Approximate values from a learned model for real and hypothetical materials

At the ML-r2SCAN level, the Cr_Hf + Hf_Cr antisite pair in Hf2CrB6 (No. 191) (charge: 0) shows an energy to exchange two nearby atoms of 1.97 eV.